ML-r2SCAN with HSE06 band edges predicts that the Ge(As) defect in Zn4As2O9 (space group P21) (remark: further charges may be stable) has a transition level above valence band (0/-1) of 1.25 eV.
an ML model of a learned potential predicts that amorphous Ge30Al18S52 has a density of 3.03 g/cm³.